Crystal  Theory  Remark  Work of separation [J/m2]
bilayer of Sr$_{2}$CuO$_{2}$Br$_{2}$  ML-r²SCAN+rVV10  this method failed a lab check  0.297